Estimated by a model fitted to DFT

formula	functional	remark	result
ZrSe3(001) (P21/m) on a Sr3Ti2O7(001) (I4/mmm) substrate	ML-predicted r²SCAN+rVV10	-	interface separation energy 0.41 J/m2
LaCd(110) (Pm-3m) on an Ag(100) (Fm-3m) substrate	ML-predicted r²SCAN+rVV10	-	interface separation energy 2.02 J/m2
Y3Ge5(011) (Fdd2) on a CeO2(110) (Fm-3m) substrate	ML-predicted r²SCAN+rVV10	this method failed a lab check: work of separation	interface separation energy 1.9 J/m2
W(110) (Pm-3n) on a RuIn3(101) (P42/mnm) substrate	ML-predicted r²SCAN+rVV10	this method failed a lab check: work of separation	interface separation energy 4.1 J/m2
Ni(110) (Fm-3m) on a Ba2PdF6(100) (Cmce) substrate	ML-predicted r²SCAN+rVV10	this method failed a lab check: work of separation	interface separation energy 0.97 J/m2
I4/mcm Ta2Si(112) on C2/c SnNb2O6(001)	ML-predicted r²SCAN+rVV10	this method failed a lab check: work of separation	interface separation energy 2.46 J/m2
LaSe(100) (Fm-3m) on a Zr5Te4(110) (I4/m) substrate	ML-predicted r²SCAN+rVV10	-	interface separation energy 0.9 J/m2
Re(0001) on C(0001) (graphite structure)	ML-predicted r²SCAN+rVV10	this method failed its lab check	work of interfacial separation per unit area 0.71 J/m2